Machine-learning estimates, not calculations

We ran ML-predicted HSE06 on interstitial Mo diffusion in GeO2 (P3121) (α-quartz, charge +1) and found that its migration barrier is 0.93 eV. We ran ML-predicted HSE06 on substitutional B on the Si sublattice beside an Al_C substitution in 4H-SiC and found that its equilibrium binding energy at the conduction band's bottom is 0.12 eV. When a nearest-neighbor pair of a C_Si substitution and Be at a Si site in α-quartz SiO2 is calculated with estimated HSE06, the pair binding energy at total charge -2 is 0.34 eV. When a nickel atom at an interstitial site beside gallium substituting for lanthanum in hexagonal La2O3 is calculated with ML-HSE06, the reaction energy gain for Ga_La(-2) + Ni_i(0) → Ga_La–Ni_i(-2) is 0.93 eV. We ran ML-HSE06 on a complex of a single Hf vacancy and a single Re atom replacing Hf at nearest-neighbour separation in Hf0.5Zr0.5O2 in hafnia's polar orthorhombic form, with Hf and Zr in alternate (001) planes and found that its complex binding energy, Re_Hf(+2) + v_Hf(-4) → Re_Hf–v_Hf(-2) is 1.71 eV. When the S_O-Fe_i pair in monoclinic HfO2 is calculated with ML-predicted HSE06, the neutral-state association energy is 0.46 eV. When the Mn_B-Na_B complex in c-BN is calculated with ML-predicted HSE06, the energy lowering upon pairing, Mn_B(0) + Na_B(-2) → Mn_B–Na_B(-2) is 0.77 eV. When O on the Sc site next to an extra, interstitial Co atom in cubic Sc2O3 (Ia-3) is calculated with ML-estimated HSE06 (remark: shallow levels aren't counted), the E(-1/-2) − E_VBM is 3.91 eV. When Al on Zn's site next to La on Zn's site in wurtzite ZnO (P63mc) is calculated with ML-HSE06, the binding energy, neutral complex from neutral partners is -0.38 eV. We ran ML-predicted HSE06 on sulfur at an oxygen site beside nitrogen in place of one oxygen atom in litharge-type SnO and found that its binding energy (positive if they attract) (N_O(-1) + S_O(0) + 2 h⁺ → N_O–S_O(+1)) is 0.45 eV. When Pt(i) in the +2 charge state in ZnSe (F-43m) (zinc-blende) is calculated with estimated HSE06, the activation energy for migration is 0.83 eV. When Au on the Si site next to a Cu interstitial in diamond cubic Si is calculated with ML-HSE06, the binding energy evaluated at the valence band's top is 0.31 eV. When a complex of substitutional Ba on the Si sublattice and a Zr atom occupying a Si site in orthorhombic Si2N2O is calculated with ML-HSE06 (remark: shallow levels aren't counted), the distance of the +1/0 level below the conduction band is 5.89 eV. When Ta substituting for Ga as a nearest neighbour of a single C atom replacing N in wurtzite GaN is calculated with ML-HSE06, the binding energy for all-neutral constituents is 2.98 eV. We ran ML-r2SCAN on migration of interstitial Ga in ZrO2 (P42/nmc) (tetragonal, charge +3) and found that its activation energy for migration is 1.65 eV. When the nearest-neighbour configuration of Mn at a site normally held by Si and Sn substituting for Si in β-Si3N4 is calculated with ML-predicted HSE06, the binding energy (positive if they attract) (Mn_Si(-1) + Sn_Si(0) → Mn_Si–Sn_Si(-1)) is 0.11 eV.